Estimated by a model fitted to DFT

compound  symmetry  system  method  result
monoclinic HfO2  P21/c  In_Hf substitutional defect immediately neighbouring the O interstitial  surrogate HSE06  binding energy when E_F lies at the conduction band's bottom -0.25 eV
4H-SiC  P63mc  interstitial Be next to interstitial H  ML-HSE06  binding energy (positive if they attract) (Fermi level at the valence band's top) -0.65 eV
diamond cubic Si  Fd-3m  one Co atom in an interstitial position immediately neighbouring the N_i defect  ML-predicted HSE06  pair binding energy (Co_i(+1) + N_i(0) → Co_i–N_i(+1)) 0.89 eV
alpha-Al2O3  R-3c  Be substituting for Al with Sc on the Al sublattice as its nearest neighbour  ML-HSE06  stabilization energy of the pair in Be_Al(+2) + Sc_Al(0) → Be_Al–Sc_Al(+2) 0.36 eV